Output of a DFT surrogate for possibly hypothetical materials (not calculations).

ML-r²SCAN run on SrDy3Si10Mo3 [P6422] finished: vibrational free energy (298 K) = 5 meV/atom
ML-r²SCAN run on Zr18Ta5Si8Ni4Ge4 [I-42m] finished: Poisson ratio = 0.265
ML-r2SCAN+rVV10 run on PbAs3 [R-3m] finished: Young's modulus = 46.9 GPa
ML-r²SCAN run on Zr18Ir5Pt3Rh10 [Pm] finished: mean interband ε2 from 800 to 2500 nm = 39.8
ML-r2SCAN+rVV10 run on Pt(111) on NbB(111) (CrB structure) finished: spacing = 1.82 Å
ML-r2SCAN+rVV10 shifted to the HSE06 gap run on Br2SO3 [C2/m] finished: onset of direct absorption at 1 per μm = 3.02 eV
ML-r²SCAN run on MgIr4Zn8 [I4/mmm] finished: volume = 15.6 Å³/atom
ML-r2SCAN+rVV10 run on HgSbAs [P3m1] finished: interband ε2 (1.5 eV) = 33.7
ML-r²SCAN run on Ca3MnZn3Si2 [P-62m] finished: permittivity at 633 nm (ε1) = 3.0
ML-r2SCAN+rVV10 run on Pa6Rh2SBr9 [P4/nmm] finished: density = 7.72 g/cm³
ML-r2SCAN shifted to the HSE06 gap run on RbRu(SO4)2 [C2/m] finished: efficiency of an ideal solar cell 0.5 μm thick by direct absorption = 3.3 %
ML-r²SCAN run on Au8Zn2Al [Cm] finished: plasmonic quality −ε1/ε2 at 633 nm = 1.22